| Crystal | Symmetry | System | Theory | γ_surf [J/m²] |
|---|---|---|---|---|
| MgNi5As4 | P-3m1, trigonal | (0001) surface plane | ML-r2SCAN+rVV10 | 0.88 |